According to ML-r²SCAN+SOC, Si13H14O5 (space group P21) has a hole-band spin splitting of 0.0 meV.
At the ML-r2SCAN meta-GGA level, TiAgO₃ (space group Pn3̄) shows a net magnetic moment μ of 0.00 Bohr magnetons per atom.
According to ML-r2SCAN meta-GGA, Ba9Al14P12Pd8Rh6 (space group I4/mmm) has an average interband contribution to Im(ε) in the 800–2500 nm range of 20.
According to ML-r²SCAN+rVV10, W₂Bi₆NiIn₂Ba (space group Pm) has a reflectivity at 650 nm of 57 %.
At the ML-HSE06 hybrid DFT level, a Br(Se) center in RhBiSe (space group P2₁3) (remark: further charges may be stable) shows a donor level (0/+1) below Ec of 0.0 eV.
At the ML-r²SCAN+U shifted to the HSE06 gap level, Re₂W₅O₂₂ (space group Pca2₁) shows a threshold energy for direct absorption of 10 per micrometer of 3.8 eV.
According to ML-r2SCAN meta-GGA, ordered ZrIn₁.₅Al₁.₅ (space group Pmmm) has a mean sound speed of 2.9 km s⁻¹.
At the ML-r²SCAN+U level, Mn₂CaO₄ (space group C2/m) shows a logarithmic derivative of the magnetic moment with respect to volume of 0.2.